Output of a DFT surrogate for known or invented materials

formula  space group  system  functional  remark  result
Ag2ThBr8  Cm  -  ML-r2SCAN+rVV10  -  mean electron mass 5.1 electron masses
KH7C3O3  C2/m  at 300 K  ML-r²SCAN  -  isotopically pure lattice thermal conductivity 1.52 W/(m K)
Na2Y3AgSe6  C2/m  -  ML-r2SCAN+rVV10  -  shear modulus 27.3 GPa
Cu2InAlTe4  I-42m  Ti substituting for In  ML-DD-RSH-CAM  further charges may be stable  transition level above valence band (+1/0) 0.01 eV
BaTa2GeS4  P3_121  Ta antisite on the Ge site  ML-HSE  further charges may be stable  transition level above valence band (0/-1) 0.88 eV
Mn6Fe (100)  C2/m  -  ML-r²SCAN  -  work function 3.80 eV
Nb2Sb4O11  P-1  -  ML-r²SCAN  -  electronic permittivity 5.33
monolayer α-In2Se3 (octahedral In down) on Cd(10-10)  -  -  ML-r2SCAN+rVV10 with HSE06 band edges  this method failed a lab check  electron barrier -0.53 eV
YCaPd10  Pmmm  -  ML-r²SCAN  -  plasma frequency 4.48 eV
In2O3 (01−12) (corundum structure) with a Nb (110) overlayer  -  -  ML-r2SCAN+rVV10  this method failed a lab check  work of separation 3.37 J/m²
Cd3Ga2BiP3Se5S  Imm2  -  ML-r²SCAN  -  electronic permittivity by r2SCAN 8.9
MgAl3NOF12  P1  F self-interstitial  ML-r2SCAN+rVV10 with HSE06 band edges  further charges may be stable  transition level above valence band (0/-1) 2.54 eV